{"formula": "YAs on AlGaN2(000-1)", "xc": "ML-r²SCAN with HSE06 band edges", "remark": "this method failed a lab check", "electron barrier [eV]": 1.99}
{"formula": "WN on Ga2AsSb(001)", "xc": "ML-r²SCAN with HSE06 band edges", "remark": "this method failed a lab check", "electron barrier [eV]": -0.01}
{"formula": "Pt₂Ge/Si(110) interface", "xc": "ML-r²SCAN with HSE06 band edges", "remark": "this method failed a lab check", "electron barrier [eV]": 0.69}
{"formula": "TiPdGe/BeTe(110) interface", "xc": "ML-r²SCAN with HSE06 band edges", "remark": "this method failed a lab check", "electron barrier [eV]": 1.62}
{"formula": "ErGa₂/ZnO(000-1) interface", "xc": "ML-r²SCAN with HSE06 band edges", "remark": "this method failed a lab check; 4f levels left out", "electron barrier [eV]": -0.05}
{"formula": "WIr₃/InAlAs₂(001) interface", "xc": "ML-r²SCAN with HSE06 band edges", "remark": "this method failed a lab check", "electron barrier [eV]": 0.64}
{"formula": "TaGe₂/β-Ga₂O₃(001) interface", "xc": "ML-r²SCAN with HSE06 band edges", "remark": "this method failed a lab check", "electron barrier [eV]": 0.49}
{"formula": "ErSb/GaN(10-10) interface", "xc": "ML-r²SCAN with HSE06 band edges", "remark": "this method failed a lab check; 4f levels left out", "electron barrier [eV]": 0.81}